Machine-learning estimates for known or invented materials (not simulated directly).

* monoclinic CaH₂Br₂ [No. 12]: ML-r²SCAN+rVV10 density 2.7 g/cm³
* orthorhombic Hf₃Ga₂Ge₄C₃N₂ [No. 38]: ML-r²SCAN density 8.3 g/cm³
* monoclinic Au₂PdInO₆ [No. 14]: ML-r²SCAN density 10 g/cm³
* triclinic Sc₁₅RhW₁₆N₄₈ [No. 1]: ML-r²SCAN density 7.6 g/cm³
* rhombohedral NiTe₄ [No. 166]: ML-r²SCAN density 7.0 g/cm³
* CuMnO4 [Pnc2]: ML-HSE density 5.4 g/cm³
* Ca2RuTaP4 [P2/m]: ML-r²SCAN density 5.3 g/cm³
* orthorhombic TlGa₃Sn₆S₁₂ [No. 65]: ML-r²SCAN density 4.5 g/cm³
* Cd8Al8RuGe7N24 [P1]: ML-r²SCAN density 5.9 g/cm³
* orthorhombic CaZn₂AsN [No. 63]: ML-r²SCAN density 5.2 g/cm³
* monoclinic Zn₃La [No. 10]: ML-r²SCAN density 6.8 g/cm³
* hexagonal Si₃Sn₄Pt₃ [No. 194]: ML-r²SCAN density 9 g/cm³
* Au2InAl2 [P63/mmc]: ML-r²SCAN density 9 g/cm³
* tetragonal Ag₂MgSiS₄ [No. 121]: ML-GGA-PBEsol density 3.8 g/cm³
* tetragonal Zn₄TeSeS₂ [No. 82]: ML-HSE density 4.8 g/cm³
* hexagonal FeCuNi₆O₈ [No. 190]: ML-r²SCAN density 6.5 g/cm³
* tetragonal Ta₂Mn₄Al₃W₂ [No. 140]: ML-r²SCAN density 11 g/cm³
* orthorhombic Sr₂Co(ZnN)₂ [No. 72]: ML-r²SCAN density 5.3 g/cm³
* monoclinic Ho₆HfTa₄Si₁₅Rh₁₀ [No. 12]: ML-r²SCAN density 9 g/cm³
* orthorhombic V₃In₄MoRh₄Au [No. 44]: ML-r²SCAN density 10 g/cm³
* orthorhombic Sr₂PaF₁₁ [No. 72]: ML-r²SCAN+U density 4.6 g/cm³
* hexagonal TmRhIn [No. 189]: ML-r²SCAN density 11 g/cm³
* rhombohedral Cs₂PtU₃O₁₂ [No. 166]: ML-r²SCAN density 7.0 g/cm³
* tetragonal V₂FeNb [No. 139]: ML-r²SCAN density 7.4 g/cm³